# Machine-learning estimates for real and hypothetical materials (not first-principles results)

ML-r²SCAN gives Ga₂PbO₄ (space group Ama2) a high-frequency dielectric constant ε∞ of 3.8.
ML-r²SCAN gives Na3C4S (space group Immm) an E_f of -0.3 eV/atom.
ML-GGA-PBEsol gives a neutral Te vacancy in ZrTe4Ag (space group F-43m) (Te-rich) an E_form of 0.5 eV.
ML-r2SCAN with HSE06's shift predicts that amorphous Ge₂₃Se₇₄Te₃ (remark: a learned potential made the glass; this method failed a lab check) has a predicted Tauc bandgap Eg of 1.7 eV.
ML-r2SCAN+rVV10 predicts that a two-layer K₂Pt(OH)₆ slab (remark: this method failed a lab check) has an ideal work of separation of 0.56 J m⁻².
ML-r2SCAN+rVV10 gives amorphous Hf59Zr22Y14Al5 oxide (remark: a learned potential made the glass) a gravimetric density of 7.8 g cm⁻³.
ML-r2SCAN+rVV10 with HSE06 band edges gives P-3m1 Ta2C(0001) on R3m InSe(0001) (remark: this method failed a lab check) a barrier height ΦBn of 0.6 eV.
ML-r²SCAN predicts that InLaS₂ (space group P6₃/mmc) has an electronic dielectric permittivity εel (r2SCAN meta-GGA) of 7.3.
an ML model of a dielectric-dependent hybrid with spin–orbit coupling predicts that the β-(AlₓGa₁₋ₓ)₂O₃ (x = 0.125)–β-Al₀.₇₅In₀.₅Ga₀.₇₅O₃ heterointerface, strained to β-In₀.₂₅Ga₁.₇₅O₃ (010) (remark: this method failed a lab check) has a band offset CBM(second layer) − CBM(first layer) of -0.2 eV.
ML-r²SCAN gives Ag2AuF3 (space group C2/m) (remark: without LO-TO splitting) a highest phonon wavenumber at q = 0 (without LO–TO splitting) of 429 cm-1.
ML-r²SCAN predicts that amorphous Ge₃₃S₅₈Te₉ (remark: a learned potential made the glass) has a static dielectric constant of 8.
ML-r2SCAN on a learned potential's paths gives Rbᵢ migration in Ce₇Ac₇Rb₁₄Te₂S₃₃ (space group P2/m) (ion charge: 1, path: the easiest) a diffusion energy barrier of 0.5 eV.
ML-r²SCAN predicts that the (001) surface of Ta3MnB7 (space group Cmcm) has an E_vac − EF of 4.4 eV.
ML-r²SCAN gives MgSiN₂ (space group Pmc2₁) (remark: without LO-TO splitting) a highest phonon wavenumber at q = 0 (without LO–TO splitting) of 935 cm-1.
ML-r2SCAN+rVV10 predicts that KSrY3P3 (space group P4/nmm) has a B0 of 31 GPa.
ML-r2SCAN+U on a learned potential's paths predicts that vacancy-mediated Po self-diffusion in Hf₂PoW₂O₁₅ (space group P2₁/c) (ion charge: 3, path: the easiest) has a diffusion energy barrier of 2.6 eV.
ML-DD-RSH-CAM predicts that a Se antisite on the Zn site in BeZnSe₂ (space group Pna2₁) (remark: further charges may be stable) has a donor level (0/+1) above Ev of 0.9 eV.
ML-r²SCAN gives I in Mo at 800 K a ΔG_seg at grain boundaries of -1.7 eV.
ML-r²SCAN predicts that the a-SiO₂–CuNi interface (remark: a learned potential made the glass; this method failed a lab check) has a metal gate effective work function of 4.2 eV.
ML-HSE predicts that Pa₂CaSr₃N₆ (space group C2/m) has a high-frequency dielectric constant ε∞ of 6.2.
ML-r2SCAN+rVV10 with HSE06 band edges gives a film of monoclinic HfO₂(10-1) on ScGa₃N₄(010) (Cm) [wurtzite (11-20)] a band offset VBM(film) − VBM(substrate) of -1.3 eV.
ML-HSE06 with spin–orbit coupling predicts that the In₀.₁₈₇₅Al₀.₆₂₅Ga₀.₁₈₇₅As–AlP₁₋ₓSbₓ (x = 0.3125) heterointerface, strained to GaAs (001) (remark: this method failed a lab check) has a band offset CBM(second layer) − CBM(first layer) of -0.3 eV.
ML-r2SCAN+rVV10 gives amorphous As23Se39Te38 (remark: a learned potential made the glass) an energy of formation from the elements of 0.1 eV/atom.
ML-r2SCAN+rVV10 with HSE06 band edges predicts that the Ir(001)/La-terminated La₂SiO₅(010) (X1 oxyorthosilicate structure) interface has a barrier height ΦBn of 3.1 eV.
ML-r2SCAN+rVV10 with HSE06 band edges predicts that the Mo(110)/LaInO₃(001) (orthorhombic perovskite structure) interface has a barrier height ΦBn of 0.8 eV.
ML-r2SCAN+rVV10 predicts that the Cu(111)/Al-terminated AlB₂(0001) (aluminium diboride structure) interface (remark: this method failed a lab check) has a work of separation W_sep of 3.1 J m⁻².
an ML model of a dielectric-dependent hybrid with spin–orbit coupling predicts that β-Al0.5In0.5GaO3/β-Al1.5Ga0.5O3 on β-Al1.25In0.5Ga0.25O3(−201) (remark: this method failed a lab check) has a band offset VBM(first layer) − VBM(second layer) of 0.7 eV.
ML-r2SCAN+rVV10 predicts that Pm-3m SrTiO3(100) on P213 PtAl(100) (remark: this method failed a lab check) has a work of separation W_sep of 1.7 J m⁻².
ML-r2SCAN+rVV10 predicts that a Cd₄GeS₆(001) slab (space group Cc) (from the bulk band edges) has an IP of 6.2 eV.
ML-r2SCAN+rVV10 with HSE06 band edges predicts that Os(0001) on InTaO4(−111) (wolframite structure) has a barrier height ΦBn of 2.2 eV.
ML-r2SCAN+rVV10 gives Pd₂Cs₂Sb (space group Fddd) a predicted energy gap of 0.0 eV.
ML-r2SCAN with hybrid band edges gives the a-Nb₀.₈Ca₀.₂O₂.₂/GaN interface (remark: a learned potential made the glass; this method failed a lab check) an electron tunneling barrier of 1.1 eV.